Machine-learning estimates, not calculations

Crystal  Method  Remark  W<sub>sep</sub> [J/m2]
rutile IrO<sub>2</sub>(110)/stannite Cu<sub>2</sub>CdGeTe<sub>4</sub>(001) junction  surrogate r2SCAN+rVV10  this method failed a lab check: work of separation  1.07
bcc W(111)/orthorhombic Ni<sub>2</sub>Ge(001) junction  surrogate r2SCAN+rVV10  -  5.36